These calculated values have been blurred a little, so none is exact

approximate HSE06 run on wurtzite AlN [P63mc], Li on Al's site next to Mg on Al's site finished: (1-/2-) level relative to the valence band maximum = 1.04 eV
approximate HSE06 run on θ-Al2O3 [C2/m, no. 12], nitrogen-nitrogen pair (N_O–N_O) finished: binding energy E_b (N_O (q = 0) + N_O (q = 0) -> (N_O–N_O) (q = 0), positive means attraction) = 1.99 eV